Properties predicted by machine learning for known or invented materials

Calculations on lanthanum titanium trioxide (LaTiO₃) (Pnma, No. 62) with ML-r2SCAN+U and HSE06 yield an ε_s of 23.

With ML-r2SCAN+rVV10, we obtain for BeSc₃MgCsTe₇ (I4̄2d, No. 122) an ε_s of 14.